Estimates, from a fitted model

Columns: ML-estimated heat of formation [eV/atom]; ML-estimated indentation hardness [HV]; ML-estimated shear modulus G [GPa]
CdMn$_3$O$_4$ = -1.82 527 52
SeHgCBr$_3$O$_3$ = -0.60 100 6.7
Cu9W4O21 = -1.46 584 43.2
Ca$_2$Y$_9$ = -0.02 51 18.1
CsMgF$_3$ = -3.56 219 26.6
CaSe$_3$O$_{10}$ = -1.18 292 18.6
MoV$_2$O$_6$ = -2.34 1089 86
NdGdO$_3$ = -3.76 654 68
InCl3 = -1.40 69 7.8
K2W3O10 = -2.26 470 36.5
Ta$_5$Cd$_3$Ag$_6$Te$_9$S$_8$ = -0.51 183 16.2
Pd$_3$Ge = -0.49 340 55
Y$_4$N$_3$ = -1.66 786 65
SrCeCd$_3$P$_6$O$_{21}$ = -2.58 631 39.0
Sr$_2$Li$_4$SiO$_6$ = -2.83 563 50
Ga$_2$Co = -0.26 582 70
TiFeF$_6$ = -3.15 317 20.7
MoCu = 0.10 415 85
NiAg = 0.15 188 45.6
Sb3La = -0.75 189 27.2
LaRu = -0.23 228 24.0
SbSeCl = -0.56 72 11.9
EuPt = -1.02 215 30.7
KPS2 (Pbcm) = -0.79 78 7.7